At the ML-DFT (r2SCAN) level, PRhS (Pbca, orthorhombic) shows a binding energy of the hole polaron of 5.6 meV.

According to ML-DFT (r2SCAN), CaPSbSi (Cc, monoclinic) has a binding energy of the hole polaron of 13.5 meV.